Crystal & Symmetry & System & Functional & Result \\
\hline
tetragonal Ir$_2$HfU (112) & I4/mmm & - & ML-r²SCAN & surface formation energy 1.54 J/m² \\
monoclinic Li$_2$La$_4$MnNb$_3$S$_{12}$ & P2$_1$/c & Mn–Nb antisite pair, charge: 0 & ML-r²SCAN & swap energy ΔE$_{swap}$ for two nearby atoms 1.17 eV \\